amorphous 29TiO2–27HfO2–27SiO2–17SrO (mol%); ML-r2SCAN+rVV10 (remark: a learned potential made the glass); modulus of elasticity in tension 91 GPa